Estimates, from a fitted model

For each compound: ML-estimated melting point [K]; ML-estimated Debye temperature [K]
potassium lanthanum chloride (K3LaCl6) (No. 225) 971, 192
Ti2Mo 1874, 318
zinc thallium oxide (ZnTl2O4) 1330, 272
DyGa4 1016, 279
Br2Hf 1192, 186
Nd4In8Si7Ge8 942, 246
Si2Bi2O7 1301, 362
osmium silicide (Os3Si) 2315, 335
tin(IV) chloride 290, 135
Ca5P3 1755, 376
AuC2 1189, 258
SrLaSi4N7 2191, 651
F2Y 1478, 386
Na10AlIn2AgTe10 956, 161
Gd26Ge9Ru8 (No. 127) 1421, 205
Ca3Ga2Cu6Ge4O17 1429, 362
intermetallic Zn2Au 912, 219
MgTa (Pm-3m) 1666, 291
Sr3ErVPt3O13 1636, 341
ordered Sr0.25Ba0.75F2 1552, 299
Ag9BiTe6 (I4/mcm) 965, 139
Sr2MoO5 (C2/m) 1715, 358
sodium lead fluoride (NaPbF3) 878, 249
sodium titanium fluoride (NaTiF5) 751, 340